Surrogate-model predictions for materials that may not exist (not calculations)

Si₀.₁₅₆₂₅Ge₀.₇₁₈₇₅Sn₀.₁₂₅/Si heterojunction, pseudomorphic on GaAs(001) by ML-HSE06+SOC (remark: this method failed a lab check) → band offset CBM(Si) − CBM(Si₀.₁₅₆₂₅Ge₀.₇₁₈₇₅Sn₀.₁₂₅) -0.68 eV
Zn(0001) on a tetragonal PbTiO₃(100) substrate by ML-r2SCAN+rVV10 (remark: this method failed a lab check) → interface separation energy 0.71 J m⁻²
PS₂Sc₄Si(001) [I4/mmm] by ML-DFT (r2SCAN) → electron work function 3.59 eV
Al₃H₈LiNi₈ [P4/nmm] by ML-DFT (r2SCAN) → shear modulus μ 68 GPa
Ru [P6₃/mmc], dilute limit of Sc doping by ML-DFT (r2SCAN) → E_sol relative to the pure solute element -0.11 eV
B₆Fe₇Ge₃Nb₂V(010) [Cmm2] by an ML model of the study of adsorption in HSE06 (starting from r2SCAN+rVV10's structures) → DFT-HSE06 adsorption energy of atomic sulfur -1.29 eV
hexagonal La(0001)/rhombohedral Al₂O₃(0001) interface, fit 4 by ML-r2SCAN+rVV10 with HSE06 band edges (remark: this method failed a lab check) → Schottky barrier to the conduction band 3.38 eV
Cu3FeSe4 [Pmn21] by ML-DFT (r2SCAN) → predicted bandgap 0.00 eV